At the ML-r2SCAN+rVV10 level, B0.53Si0.47O1.04N0.47 glass (remark: a learned potential made the glass) shows a formation energy of -2.12 eV/atom. At the ML-r2SCAN+rVV10 level, TeO2-SiO2-Ta2O5 glass (molar ratio 62:31:7) (remark: a learned potential made the glass) shows a formation energy of -1.88 eV/atom.